Estimated by a model fitted to DFT

β-Ga2O3, complex of substitutional Te on the O site and one P atom in place of a host O atom at nearest-neighbour separation | ML-predicted HSE06 | charge-conserving binding energy for P_O(+3) + Te_O(+2) → P_O–Te_O(+5) 0.21 eV
wurtzite ZnO, Al on Zn's site next to Ta on Zn's site | surrogate HSE06 | binding energy with the Fermi level at the conduction band's bottom -0.5 eV
silicon, interstitial Be and one F atom in an interstitial position on neighbouring sites | surrogate HSE06 | complex binding energy with E_F at mid-gap 1.23 eV
zinc-blende InP (F-43m), complex of O replacing a P atom and a vacant In site | ML-estimated HSE06 | Fermi-level-dependent binding energy at mid-gap 1.75 eV
monoclinic ZrO2 (P21/c), Ni_Zr substitution beside substitutional aluminum on the zirconium sublattice | estimated HSE06 | binding energy associated with Al_Zr(0) + Ni_Zr(0) → Al_Zr–Ni_Zr(0) 0.94 eV
rutile GeO2, Ga on Ge's site next to Mg on Ge's site | ML-estimated HSE06 | association energy for Ga_Ge(-1) + Mg_Ge(-1) → Ga_Ge–Mg_Ge(-2) -0.15 eV
HfO2 (Pca21), first-neighbour pair formed by Na occupying one Hf site and Lu on the Hf sublattice | ML-estimated HSE06 | binding energy with the Fermi level at the conduction band's bottom -0.42 eV
4H-SiC, nearest-neighbor pair of a Fe atom at an interstitial site and interstitial Fe | ML-estimated HSE06 | reaction energy gain for Fe_i(0) + Fe_i(0) → Fe_i–Fe_i(0) 0.56 eV
sinoite (Si2N2O), complex of a single As atom replacing O and C substituting for N at nearest-neighbour separation | estimated HSE06 | binding energy for E_F pinned at mid-gap -0.19 eV
tetragonal SrTiO3, Re on the Sr sublattice immediately neighbouring Sc at a site normally held by Sr | ML-estimated HSE06 | binding energy (positive if they attract) (Re_Sr(+1) + Sc_Sr(+1) → Re_Sr–Sc_Sr(+2)) 0.08 eV
Hf0.5Zr0.5O2 in hafnia's polar orthorhombic form, with Hf and Zr in alternate (001) planes, Si substituting for Hf beside Cu substituting for Hf | surrogate HSE06 | energy released by the reaction Cu_Hf(0) + Si_Hf(+1) → Cu_Hf–Si_Hf(+1) 0.83 eV
zinc-blende ZnSe, complex of magnesium substituting for zinc and substitutional strontium on the zinc sublattice | estimated HSE06 | E_B (neutral) 0.04 eV